Surrogate-model predictions for materials that may not exist (not calculations):

tetragonal YSi₂ (001) on rhombohedral InF₃ (0001) was studied in ML-r²SCAN+rVV10 (remark: this method failed a lab check), where its work of separation equals 1.16 J/m².
face-centered cubic Au (111) on orthorhombic PbO (100) was studied in ML-r²SCAN+rVV10 (remark: this method failed a lab check), where its work of separation equals 0.68 J/m².
Within ML-r²SCAN+rVV10, tetragonal CaMoO₄ (001) on β-Mn-type Mo₃Al₂C (100) (remark: this method failed a lab check) is found to have a work of separation of 1.78 J/m².
P4/nmm ZrSiSe(001) on F-43m GaSb(110) was studied in ML-r²SCAN+rVV10 (remark: this method failed a lab check), where its work of separation equals 0.23 J/m².
Within ML-r²SCAN+rVV10, tetragonal InGaAs₂ (112) [zincblende (110)] on tetragonal SnO₂ (110) (remark: this method failed a lab check) is found to have a work of separation of 1.11 J/m².
cubic Nb₃Pt (111) on cubic Si (111) was studied in ML-r²SCAN+rVV10 (remark: this method failed a lab check), where its work of separation equals 3.97 J/m².
Within ML-r²SCAN+rVV10, tetragonal BaSrTi₂O₆ (100) [perovskite (110)] on cubic HfO₂ (110), lattice match 2 (remark: this method failed a lab check) is found to have a work of separation of 1.85 J/m².
trigonal ZrS₂ (0001) on TiSi₂ (021) (Cmcm), lattice match 3 was studied in ML-r²SCAN+rVV10 (remark: this method failed a lab check), where its work of separation equals 0.51 J/m².
tetragonal TaP (001) on fcc Cu (110), lattice match 4 was studied in ML-r²SCAN+rVV10 (remark: this method failed a lab check), where its work of separation equals 4.00 J/m².
Within ML-r²SCAN+rVV10, tetragonal ZnGa₂S₄ (100) on orthorhombic Bi₂S₃ (100) (remark: this method failed a lab check) is found to have a work of separation of 0.26 J/m².
tetragonal Nb₅Si₃ (110) on cubic KBr (100) was studied in ML-r²SCAN+rVV10 (remark: this method failed a lab check), where its work of separation equals 0.61 J/m².
Within ML-r²SCAN+rVV10, cubic YZn (100) on C49 ZrSi₂ (010), lattice match 2 (remark: this method failed a lab check) is found to have a work of separation of 4.03 J/m².
orthorhombic LaFeO₃ (100) on rhombohedral MoS₂ (0001) was studied in ML-r²SCAN+rVV10 (remark: this method failed a lab check), where its work of separation equals 0.42 J/m².
orthorhombic MgB₇ (001) on rhombohedral TlErS₂ (0001) was studied in ML-r²SCAN+rVV10 (remark: this method failed a lab check), where its work of separation equals 0.62 J/m².
Within ML-r²SCAN+rVV10, α-Ta (110) on hexagonal TaSi₂ (0001), lattice match 2 (remark: this method failed a lab check) is found to have a work of separation of 5.24 J/m².
Within ML-r²SCAN+rVV10, P213 PtAl(100) on Fm-3m Co2MnGe(110) (remark: this method failed a lab check) is found to have a work of separation of 3.16 J/m².
Fm-3m BaTe(100) on Aem2 Bi2SiO5(100) was studied in ML-r²SCAN+rVV10 (remark: this method failed a lab check), where its work of separation equals 0.81 J/m².
Within ML-r²SCAN+rVV10, Fd-3m ScNi2(111) on Fm-3m Xe(111) (remark: this method failed a lab check) is found to have a work of separation of 0.21 J/m².
cubic CoSi₂ (111) on cubic RbCl (100) was studied in ML-r²SCAN+rVV10 (remark: this method failed a lab check), where its work of separation equals 0.25 J/m².
Within ML-r²SCAN+rVV10, Pm-3m RuAl(100) on F-43m AlSb(110) (remark: this method failed a lab check) is found to have a work of separation of 3.94 J/m².
tetragonal Cr₅B₃ (112) on trigonal V₆C₅ (0001) was studied in ML-r²SCAN+rVV10 (remark: this method failed a lab check), where its work of separation equals 5.77 J/m².
Within ML-r²SCAN+rVV10, cubic TmAu (100) on trigonal CaMg₂Bi₂ (0001) (remark: this method failed a lab check) is found to have a work of separation of 1.57 J/m².
Within ML-r²SCAN+rVV10, R-3c IrF3(10-11) on C2/c SrAl4O7(100) (remark: this method failed a lab check) is found to have a work of separation of 2.03 J/m².
Within ML-r²SCAN+rVV10, cubic Laves phase HfMo₂ (100) on full-Heusler Co₂FeAl (110) (remark: this method failed a lab check) is found to have a work of separation of 4.29 J/m².
Within ML-r²SCAN+rVV10, trigonal Sb₂Te (0001) on cubic ZrRu (110), lattice match 2 (remark: this method failed a lab check) is found to have a work of separation of 1.95 J/m².
trigonal SrZn₂As₂ (0001) on orthorhombic MoO₃ (100) was studied in ML-r²SCAN+rVV10 (remark: this method failed a lab check), where its work of separation equals 0.52 J/m².
orthorhombic CaBr₂ (010) on scheelite ZrGeO₄ (112) was studied in ML-r²SCAN+rVV10 (remark: this method failed a lab check), where its work of separation equals 0.86 J/m².
Within ML-r²SCAN+rVV10, monoclinic BaTi₂O₅ (001) on cubic LaPb₃ (100) (remark: this method failed a lab check) is found to have a work of separation of 1.15 J/m².
Im-3m V(111) on P-421m BaSe3(100) was studied in ML-r²SCAN+rVV10 (remark: this method failed a lab check), where its work of separation equals 4.11 J/m².
CuAu-type NbIr (110) on monoclinic Ta₂O₅ (111) was studied in ML-r²SCAN+rVV10 (remark: this method failed a lab check), where its work of separation equals 2.20 J/m².
orthorhombic Rh₂O₃ (100) on spinel MgSc₂S₄ (100), lattice match 2 was studied in ML-r²SCAN+rVV10 (remark: this method failed a lab check), where its work of separation equals 1.67 J/m².
Within ML-r²SCAN+rVV10, Fm-3m TaC(100) on I-43d Bi4Si3O12(100), fit 4 (remark: this method failed a lab check) is found to have a work of separation of 1.07 J/m².